Surrogate-model predictions

crystal, space group, system, theory, binding energy (positive if they attract) (K_Y(0) + K_Y(0) → K_Y–K_Y(0)) [eV]
cubic Y2O3, Ia-3, K on Y's site next to K on Y's site, ML-HSE06, 1.4